Source of all values: a machine-learned model estimating the named method's output, not calculations or measurements. Some random noise has been added.

With the surrogate r2SCAN+rVV10 functional, the work of separation (relaxed, with the impurity staying on whichever surface gives the lower energy) for the interface between In(101) and N-ended ε-Fe2N-type Ta2N(-12-11) containing B at 0.55 monolayer coverage (remark: this method has passed no lab check, and failed one on pairs that react) works out to 1.66 J/m2.
The surrogate HSE06 functional places the defect-pair binding energy (all species neutral, positive for attraction) for Pt occupying one Zr site and one Ti atom in an interstitial position on neighbouring sites in HfZrO4 (Pc) at 7.16 eV.
The entry for the complex formed when Na at an interstitial site joins a vacancy whose nearest neighbours include four N in germanium records the surrogate HSE06 sequential binding energy (energy with which the preformed neutral cluster holds one further neutral interstitial) as 3.6 eV.
The table lists the surrogate HSE06 pair stabilization energy (energy saved by combining two neutral defects into a neutral complex) for the Cl_O substitutional defect immediately neighbouring the Fe interstitial in SrTiO3 (I4/mcm) as 0.2 eV.
For reference, the surrogate HSE06 interstitial detachment energy (cost of moving the added interstitial far from the cluster, all species neutral) for silicon containing an interstitial B atom attached to the As4V complex is 3.82 eV.
The binding energy for one O atom in an interstitial position paired with Sb on the Ge sublattice at nearest-neighbour distance in germanium (remark: all defects neutral), according to surrogate HSE06, is 0.2 eV.
The relaxed interfacial work of separation that surrogate r2SCAN+rVV10 assigns to Fe(110) on caesium chloride-type RuSi(110) with an amount of Cr equivalent to 0.25 ML trapped beneath the film (remark: this method has passed no lab check, and failed one on pairs that react) is 4.0 J/m².
Going by surrogate r2SCAN+rVV10, the relaxed adhesion energy (work per area to split the interface, minimized over which surface keeps the impurity) for rutile-type SnO2(101) coated with Cu(111), with S at 8.6 atoms per nm² at the boundary (remark: this method failed a lab check: a work of adhesion's change between two substrates) should be 0.90 J/m².
Checked the surrogate r2SCAN energy of segregation (dopant at the optimal interface site minus dopant in the semiconductor) for the Mg_Si substitutional defect at the boundary between Si(110) and a film of Sc3In (remark: an idealized interface) and got -2.4 eV.
Result for a complex of substitutional O on the N site and La substituting for Si at nearest-neighbour separation in β-Si3N4, surrogate HSE06 level, complex binding energy (sum of the two neutral formation energies minus that of the neutral pair): 5.5 eV.
We consider the Na-on-Ge substitution directly beside one Bi atom in place of a host Ge atom in SiGe (F-43m), for which the surrogate HSE06 binding energy (separated minus paired, all defects neutral) is 2.5 eV.
